Values estimated by a neural network (not simulated directly).

| Formula | Symmetry | Theory | Valence spin splitting coefficient α [eV Å] |
|---|---|---|---|
| GaTi2TaO8 | P2/c | ML-r²SCAN+SOC | 0.0000 |
| K2Na2TeSe | P2_1/m | ML-r²SCAN+SOC | 0.0000 |
| ScBi2O4Cl | P4/mmm | ML-r²SCAN+SOC | 0.0000 |
| CuSnIrS4 | P-1 | ML-r²SCAN+SOC | 0.0000 |
| Ca2ZnMoN4 | Pmn21 | ML-r²SCAN+SOC | 0.0761 |
| SbTe2AsS2O11 | C2 | ML-r²SCAN+SOC | 0.0754 |
| Rb2LiSbCl6 | Fm-3m | ML-r²SCAN+SOC | 0.0000 |
| magnesium chloride fluoride | Pnma | ML-r²SCAN+SOC | 0.0000 |
| TlThSb2Se6 | P2_1/c | ML-r²SCAN+SOC | 0.0000 |
| Mg4GeSi | R-3m | ML-r²SCAN+SOC | 0.0000 |
| cobalt trifluoride | Pnma | ML-r²SCAN+SOC | 0.0000 |
| SrAc2Te4 | Imma | ML-r²SCAN+SOC | 0.0000 |